Estimates for ideal, clean interfaces

I4/m Nb5Te4(100) on Fm-3m YB12(110) by surrogate r2SCAN+rVV10 => separation work 1.1 J/m²
cubic HoTl(100) covered by cubic TiN(100) by surrogate r2SCAN+rVV10 => separation work 2.1 J/m²
tetragonal BaAu₂O₄(100) covered by wurtz-stannite Cu₂HgSiS₄(110) by surrogate r2SCAN+rVV10 => separation work 1.4 J/m²
monoclinic Ni₃Sn₄(100) covered by MAX-phase V₂GaC(0001) by surrogate r2SCAN+rVV10 => separation work 3.7 J/m²
tetragonal Th₂N₂Te(102) covered by hexagonal YCu₅(10-10) by surrogate r2SCAN+rVV10 (remark: this method failed a lab check: work of separation) => separation work 1.4 J/m²
D03 LaMg₃(111) covered by monoclinic TaSb₂(10-1) by surrogate r2SCAN+rVV10 => separation work 2.2 J/m²
body-centered tetragonal In(001) covered by tetragonal NbAs(101) by surrogate r2SCAN+rVV10 => separation work 1.9 J/m²
tetragonal K₂HgO₂(001) covered by cubic HfRu(111) by surrogate r2SCAN+rVV10 (remark: this method failed a lab check: work of separation) => separation work 2.4 J/m²
CoSi(001)/Sr(001) interface by surrogate r2SCAN+rVV10 (remark: this method has passed no lab check, and failed one on pairs that react) => ideal work of separation (W_sep) 2.1 J/m²
α-Al(111) covered by CrB-type TaB(001) by surrogate r2SCAN+rVV10 => separation work 3.4 J/m²
trigonal MgI₂(0001) covered by tetragonal Mo₃B₂(110) by surrogate r2SCAN+rVV10 (remark: this method failed a lab check: work of separation) => separation work 0.4 J/m²
cubic CsF(100) covered by cubic CoSi(110) by surrogate r2SCAN+rVV10 (remark: this method failed a lab check: work of separation) => separation work 0.6 J/m²
C2/c SnNb2O6(100) on Fm-3m K2Se(111) by surrogate r2SCAN+rVV10 => separation work 0.8 J/m²
wurtzite-stannite Cu₂ZnSiS₄(010) covered by orthorhombic CuSbS₂(001) by surrogate r2SCAN+rVV10 => separation work 0.9 J/m²
I4/m Ti5Se4(100) on Cc Ga2S3(010) by surrogate r2SCAN+rVV10 (remark: this method failed a lab check: work of separation) => separation work 1 J/m²
tetragonal ZrAl₃(001) covered by rutile IrO₂(110) by surrogate r2SCAN+rVV10 => separation work 4.2 J/m²
cubic InAs(100) covered by cubic MgSe(100) by surrogate r2SCAN+rVV10 => separation work 0.4 J/m²
W₂C(101)/CuAu(101) interface by surrogate r2SCAN+rVV10 (remark: this method has passed no lab check, and failed one on pairs that react) => ideal work of separation (W_sep) 3.2 J/m²
Cmcm TiSi2(001) on Pm-3m HoMg(100) by surrogate r2SCAN+rVV10 => separation work 2.7 J/m²
hexagonal YCu₅(10-10) covered by orthorhombic NiSi(011) by surrogate r2SCAN+rVV10 => separation work 3 J/m²
tetragonal GeO₂(110) covered by perovskite SrBiO₃(10-1) by surrogate r2SCAN+rVV10 => separation work 2 J/m²
fluorite-type HgF₂(110) covered by rhombohedral PrAlO₃(11-20) by surrogate r2SCAN+rVV10 => separation work 2.9 J/m²
hexagonal Mg(0001) covered by tetragonal FeNi(100) by surrogate r2SCAN+rVV10 => separation work 2.8 J/m²
cubic Xe(100) covered by bcc Nb(110) by surrogate r2SCAN+rVV10 (remark: this method failed a lab check: work of separation) => separation work 0.2 J/m²
tetragonal TaMoN(001) covered by D022 NbGa₃(001) by surrogate r2SCAN+rVV10 => separation work 2 J/m²
tetragonal TmOI(001) covered by orthorhombic Zn₂SnO₄(001) [spinel (100)] by surrogate r2SCAN+rVV10 => separation work 0.4 J/m²
monoclinic Al₂O₃(100) covered by cubic SrTl(100) by surrogate r2SCAN+rVV10 (remark: this method failed a lab check: work of separation) => separation work 0.6 J/m²
rhombohedral Bi₂Te₂S(0001) covered by face-centered cubic Ag(110) by surrogate r2SCAN+rVV10 (remark: this method failed a lab check: work of separation) => separation work 0.8 J/m²
orthorhombic Ca₃GeO(121) covered by orthorhombic Ru₅Si₃(010) by surrogate r2SCAN+rVV10 (remark: this method failed a lab check: work of separation) => separation work 2.4 J/m²
orthorhombic PtGe(001) covered by trigonal Sc₂C(01-11) by surrogate r2SCAN+rVV10 => separation work 2.9 J/m²
Pmc21 InGaN2(010) [wurtzite (10-10)] on P63/mmc WSe2(0001) by surrogate r2SCAN+rVV10 => separation work 0.6 J/m²
B1 NaI(100) covered by tetragonal PbClF(001) by surrogate r2SCAN+rVV10 => separation work 0.2 J/m²